Approximate values from a learned model for known or invented materials (not calculations)

| crystal | space group | method | hydrostatic charge coefficient dh (absolute value) [pC/N] |
|---|---|---|---|
| Li4Sr3(PO4)3Cl | #218 | ML-r²SCAN | 0.0 |